Estimates, from a fitted model

# ML-estimated volume per atom [Å³ per atom]; ML-estimated thermal conductivity [W m⁻¹ K⁻¹]; ML-estimated enthalpy of formation [eV/atom]; ML-estimated highest phonon frequency [cm⁻¹]; ML-estimated Debye temperature [K]
Ag5SiAs3: 18.8 5.7 -0.01 339 191
RbSiB3S7: 21 2.34 -0.79 881 278
Zn4Re2NiO12 (R-3m): 11.1 2.24 -1.7 880 375
ErCd2: 24 27.4 -0.37 149 217
Er0.2Ho0.8Bi3Y4O12: 14.9 1.31 -2.9 702 350
V0.95P0.05O2: 10.7 3.06 -2.5 860 560
Nb3.8Ta0.2SiTe4: 24 1.06 -0.56 410 219
EuAl3(BO3)4 (R32): 9.0 8.4 -3.1 1324 692